- Sr2Pd3Ga4Ta (P-4m2): ML-r2SCAN speed of longitudinal sound waves 3.93 km s⁻¹
- Ba$_2$GeZrO$_6$ (Fm$\bar{3}$m, No. 225): ML-r2SCAN speed of longitudinal sound waves 6.89 km s⁻¹